These calculated values have been blurred a little, so none is exact

The complex formed by a C atom occupying a N lattice site and a C atom occupying a N lattice site in sinoite (disilicon dinitride oxide) was studied in approximate HSE06, where its (−/2−) charge transition level above the VBM equals 3.24 eV.